Surrogate-model predictions

{"compound": "Im-3m Nb(100) on P3121 Te(10-10)", "method": "surrogate r2SCAN+rVV10", "remark": "this method failed a lab check: work of separation", "work per unit area to separate the interface into two free surfaces [J m⁻²]": 3.62}
{"compound": "Zn(0001) on CaO(110) (rock salt structure)", "method": "surrogate r2SCAN+rVV10", "remark": "this method failed a lab check: a work of adhesion's change between two substrates", "reversible work per unit area to separate the interface into two free surfaces [J m⁻²]": 1.3}
{"compound": "Ti3AlC2(0001) deposited on LaRu2(100)", "method": "surrogate r2SCAN+rVV10", "work per unit area to separate the interface into two free surfaces [J m⁻²]": 3.92}
{"compound": "P42/mnm Ti2N(210) on P-31m Ta2N(0001)", "method": "surrogate r2SCAN+rVV10", "work per unit area to separate the interface into two free surfaces [J m⁻²]": 5.14}
{"compound": "Cmcm CrB(010) on Fm-3m SrTe(100)", "method": "surrogate r2SCAN+rVV10", "remark": "this method failed a lab check: work of separation", "work per unit area to separate the interface into two free surfaces [J m⁻²]": 1.28}
{"compound": "CuAl2(110) deposited on Pd(111)", "method": "surrogate r2SCAN+rVV10", "work per unit area to separate the interface into two free surfaces [J m⁻²]": 4.75}
{"compound": "YSi(010) deposited on Mo3B2(100)", "method": "surrogate r2SCAN+rVV10", "work per unit area to separate the interface into two free surfaces [J m⁻²]": 2.77}
{"compound": "AgYTe2(101) deposited on KCuO2(010)", "method": "surrogate r2SCAN+rVV10", "work per unit area to separate the interface into two free surfaces [J m⁻²]": 0.18}
{"compound": "TaN(110) (rock salt type) with an Ir(001) overlayer", "method": "surrogate r2SCAN+rVV10", "remark": "this method has passed no lab check, and failed one on pairs that react", "reversible work per unit area to separate the interface into two free surfaces [J m⁻²]": 4.78}
{"compound": "K3OI(110) deposited on Gd2O3(110)", "method": "surrogate r2SCAN+rVV10", "work per unit area to separate the interface into two free surfaces [J m⁻²]": 1.47}
{"compound": "IrO2(110) deposited on Nb2AlC(0001)", "method": "surrogate r2SCAN+rVV10", "work per unit area to separate the interface into two free surfaces [J m⁻²]": 5.13}
{"compound": "HoS(100) deposited on KAuO2(010)", "method": "surrogate r2SCAN+rVV10", "remark": "this method failed a lab check: work of separation", "work per unit area to separate the interface into two free surfaces [J m⁻²]": 0.42}
{"compound": "Na(110) deposited on ZrGe(010)", "method": "surrogate r2SCAN+rVV10", "work per unit area to separate the interface into two free surfaces [J m⁻²]": 0.94}
{"compound": "Fm-3m Co2MnSi(111) on C2/m As2Te3(100)", "method": "surrogate r2SCAN+rVV10", "remark": "this method failed a lab check: work of separation", "work per unit area to separate the interface into two free surfaces [J m⁻²]": 2.97}
{"compound": "HfSiO4(101) deposited on Rb3AuO(110)", "method": "surrogate r2SCAN+rVV10", "work per unit area to separate the interface into two free surfaces [J m⁻²]": 1.11}
{"compound": "Pca21 ZrO2(110) on R-3m RbSmO2(10-14)", "method": "surrogate r2SCAN+rVV10", "work per unit area to separate the interface into two free surfaces [J m⁻²]": 1.66}
{"compound": "Pm-3m TiIr3(111) on Fd-3m HfW2(111)", "method": "surrogate r2SCAN+rVV10", "work per unit area to separate the interface into two free surfaces [J m⁻²]": 6}
{"compound": "Au(110) deposited on Cr5B3(101)", "method": "surrogate r2SCAN+rVV10", "work per unit area to separate the interface into two free surfaces [J m⁻²]": 3.32}
{"compound": "Bi2O2Se(103) deposited on cubic CsPbBr3(110)", "method": "surrogate r2SCAN+rVV10", "work per unit area to separate the interface into two free surfaces [J m⁻²]": 0.39}
{"compound": "P63/mmc TiSe(10-10) on I4/mmm Ba2ZrO4(001)", "method": "surrogate r2SCAN+rVV10", "remark": "this method failed a lab check: work of separation", "work per unit area to separate the interface into two free surfaces [J m⁻²]": 0.33}
{"compound": "Fm-3m NdS(100) on I4/mmm TaNi2(001)", "method": "surrogate r2SCAN+rVV10", "work per unit area to separate the interface into two free surfaces [J m⁻²]": 2.12}
{"compound": "Sc(0001) on K-ended KMgF3(001) (cubic perovskite structure)", "method": "surrogate r2SCAN+rVV10", "remark": "this method failed a lab check: a work of adhesion's change between two substrates", "reversible work per unit area to separate the interface into two free surfaces [J m⁻²]": 0.59}
{"compound": "Fm-3m TaC(100) on P4/mmm FePd(101)", "method": "surrogate r2SCAN+rVV10", "work per unit area to separate the interface into two free surfaces [J m⁻²]": 2.46}
{"compound": "YP(100) deposited on TiB(210)", "method": "surrogate r2SCAN+rVV10", "work per unit area to separate the interface into two free surfaces [J m⁻²]": 2.19}